formula	symmetry	theory	cv at 298 K [J g⁻¹ K⁻¹]
SrNiTe5W3	P63/mmc	ML-r²SCAN+rVV10	0.178
Ba4Ni3Ru6Rh6O36	P321	ML-r2SCAN	0.410
CaMgSnO4	R3m	ML-r2SCAN	0.544
Cr2GeSb4O13	Cc	ML-r²SCAN+U	0.424